Ni3Si2 [Cmmm] by ML-r²SCAN → enthalpy of formation -0.43 eV/atom
Na0.5Ag0.5NbO3/PbHf0.25Sn0.75O3 on BaHf0.5Ge0.5O3(001) by an ML model of a dielectric-dependent hybrid with spin–orbit coupling (remark: this method failed a lab check) → valence band lineup (Na0.5Ag0.5NbO3 measured from PbHf0.25Sn0.75O3) 0.01 eV
CoDy2RaO5 [Pnma] by ML-r²SCAN+U → mh* 19.6 m_e
VCu2O5(110) slab [Pnnm] by ML-r²SCAN → ionization potential 7.36 eV
SrYNb8Al7As2O38 [R3m] by ML-r²SCAN → compression modulus 177 GPa
silicon tantalum yttrium oxynitride glass (Ta/(Si+Ta+Y) = 0.21, Y/(Si+Ta+Y) = 0.1, N/(N+O) = 0.25) by ML-HSE (remark: a learned potential made the glass) → predicted band gap including tail states 3.72 eV
neodymium orthochromite [Pbam] by ML-r²SCAN+U and HSE06 → ion-clamped dielectric constant 4.80
Ir2RhPd2(001) slab [I4mm] by ML-r²SCAN → NH3 adsorption energy (r2SCAN) -0.93 eV
CsNO3 [P21/m], (100) surface by ML-r²SCAN+rVV10 → ionization potential 5.86 eV
CaSnP2O6 [P31m] by ML-r²SCANh (remark: without LO-TO splitting) → maximum zone-center phonon frequency (no LO-TO splitting) 1137 cm⁻¹
silicon yttrium tantalum oxynitride glass (Y/(Si+Y+Ta) = 0.19, Ta/(Si+Y+Ta) = 0.07, N/(N+O) = 0.2) by an ML model of a learned potential → mass per unit volume 3.42 g cm⁻³
Co3Ni12Ge2B4Pd3 [P4/nmm] by ML-r²SCAN → compression modulus 221 GPa
Ni15VSb4 [P4/mmm] by ML-r²SCAN → compression modulus 193 GPa
Ba [P63/mmc], dilute Pd solute by ML-r²SCAN → solution energy relative to the elemental solute -0.55 eV
Ge0.25As0.21Sb0.06Se0.48 glass by ML-r²SCAN+rVV10 (remark: a learned potential made the glass) → energy of formation ΔEf -0.10 eV/atom
ScGa contact on GaN(10-10) by ML-r²SCAN → interfacial energy σ 0.07 J m⁻²